# Output of a DFT surrogate for materials that may not exist (not simulated directly)

Cs4Ca3H10 (Cmce) by ML-r2SCAN → electronic contribution to the dielectric constant 3.08